Surrogate-model predictions

Bi2O2Se (103) [I4/mmm] covered by Ir (110) [Fm-3m]
functional: ML-r2SCAN+rVV10
remark: this method failed a lab check: work of separation
work of separation per unit area: 2.31 J/m2

CsAu (100) [Pm-3m] covered by SrBr2 (001) [P4/n]
functional: ML-r2SCAN+rVV10
work of separation per unit area: 0.52 J/m2

Mg2PN3 (100) [Cmc21] covered by WN (10-10) [P-6m2]
functional: ML-r2SCAN+rVV10
remark: this method failed a lab check: work of separation
work of separation per unit area: 0.8 J/m2

Fm-3m Ag(110) on Fm-3m ThP(100)
functional: ML-r2SCAN+rVV10
work of separation per unit area: 1.83 J/m2

Be2C (111) [Fm-3m] covered by PtSi (011) [Pnma]
functional: ML-r2SCAN+rVV10
remark: this method failed a lab check: work of separation
work of separation per unit area: 1.35 J/m2

VB (010) [Cmcm] covered by ScS (100) [Fm-3m]
functional: ML-r2SCAN+rVV10
work of separation per unit area: 2.38 J/m2

ZnAl2S4 (111) [Fd-3m] covered by YGa2 (11-20) [P6/mmm]
functional: ML-r2SCAN+rVV10
remark: this method failed a lab check: work of separation
work of separation per unit area: 1.51 J/m2

YGe (010) [Cmcm] covered by CoB (110) [Pnma]
functional: ML-r2SCAN+rVV10
work of separation per unit area: 3.28 J/m2

Li3As (10-11) [P63/mmc] covered by InP (110) [F-43m]
functional: ML-r2SCAN+rVV10
work of separation per unit area: 0.92 J/m2

NdZn (100) [Pm-3m] covered by TiAl (110) [P4/mmm]
functional: ML-r2SCAN+rVV10
work of separation per unit area: 2.6 J/m2

MnIr (110) [P4/mmm] covered by ZrTe (10-10) [P-6m2]
functional: ML-r2SCAN+rVV10
work of separation per unit area: 2 J/m2

Pt3Ge (101) [I4/mcm] covered by MnIr (112) [P4/mmm]
functional: ML-r2SCAN+rVV10
work of separation per unit area: 3.87 J/m2

CoSi (100) [P213] covered by ZrRh3 (100) [Pm-3m]
functional: ML-r2SCAN+rVV10
work of separation per unit area: 4.28 J/m2

SrTiO3 (100) [Pm-3m] covered by Mo2B (211) [I4/mcm]
functional: ML-r2SCAN+rVV10
remark: this method failed a lab check: work of separation
work of separation per unit area: 2.17 J/m2

SrTe (100) [Fm-3m] covered by ZrC (100) [Fm-3m]
functional: ML-r2SCAN+rVV10
remark: this method failed a lab check: work of separation
work of separation per unit area: 0.57 J/m2

CuGaO2 (01-12) [R-3m] covered by SrIn2P2 (0001) [P63/mmc]
functional: ML-r2SCAN+rVV10
work of separation per unit area: 1.03 J/m2

TaNi2 (110) [I4/mmm] covered by Ni3P (101) [I-4]
functional: ML-r2SCAN+rVV10
work of separation per unit area: 4.18 J/m2

K2O (111) [Fm-3m] covered by PbSe (111) [Fm-3m]
functional: ML-r2SCAN+rVV10
work of separation per unit area: 0.87 J/m2

Pb-terminated PbTiO3 (100) covered by Cu3Au (111)
functional: ML-r2SCAN+rVV10
remark: this method failed a lab check: a work of adhesion's change between two substrates
interface separation energy: 0.75 J/m2

HoRh (110) [Pm-3m] covered by Cu15Si4 (110) [I-43d]
functional: ML-r2SCAN+rVV10
work of separation per unit area: 3.11 J/m2

Cs2O (0001) [R-3m] covered by GaAs (110) [F-43m]
functional: ML-r2SCAN+rVV10
work of separation per unit area: 0.31 J/m2

TiSi2 (010) [Fddd] covered by MnPd (001) [P4/mmm]
functional: ML-r2SCAN+rVV10
work of separation per unit area: 3.14 J/m2

RbF (100) [Fm-3m] covered by NaN3 (01-12) [R-3m]
functional: ML-r2SCAN+rVV10
work of separation per unit area: 0.24 J/m2

Li3P (0001) [P63/mmc] covered by LaSeF (0001) [P63/mmc]
functional: ML-r2SCAN+rVV10
work of separation per unit area: 1.16 J/m2

LuMg (110) [Pm-3m] covered by LiTl (100) [Pm-3m]
functional: ML-r2SCAN+rVV10
work of separation per unit area: 1.82 J/m2

Pnnm Pd2B(110) on Fm-3m Fe3Al(111)
functional: ML-r2SCAN+rVV10
work of separation per unit area: 3.5 J/m2

I4/m Ti4O5(001) on Fm-3m PbTe(100)
functional: ML-r2SCAN+rVV10
remark: this method failed a lab check: work of separation
work of separation per unit area: 0.83 J/m2

LaTe (100) [Fm-3m] covered by Ag (100) [Fm-3m]
functional: ML-r2SCAN+rVV10
work of separation per unit area: 1.19 J/m2

ZnTiO3 (0001) [R-3] covered by AuBr (001) [P42/ncm]
functional: ML-r2SCAN+rVV10
work of separation per unit area: 0.32 J/m2

Pt6Si5 (001) [P21/m] covered by SrMg (100) [Pm-3m]
functional: ML-r2SCAN+rVV10
work of separation per unit area: 3 J/m2

SrF2 (110) [Fm-3m] covered by YGe (001) [Cmcm]
functional: ML-r2SCAN+rVV10
remark: this method failed a lab check: work of separation
work of separation per unit area: 0.96 J/m2

TiSe (10-10) [P63/mmc] covered by CrO2 (100) [P42/mnm]
functional: ML-r2SCAN+rVV10
work of separation per unit area: 2.24 J/m2